Surrogate-model predictions

Calculations on a CuPd(110) coating on VC(001) with surrogate r2SCAN+rVV10 (remark: this method has passed no lab check, and failed one on pairs that react) yield a work of separation of 2.68 J/m².
With surrogate r2SCAN+rVV10, we obtain for cubic ScAl3(110) on an orthorhombic Ti2Se(010) substrate a work of separation of 2.28 J/m².
With surrogate r2SCAN+rVV10, we obtain for orthorhombic Cr3C2(001) on a cubic ThP(100) substrate a work of separation of 2.85 J/m².
With surrogate r2SCAN+rVV10, we obtain for P63/mmc MnSb(10-11) on P-3m1 Ni2In3(01-11) a work of separation of 1.83 J/m².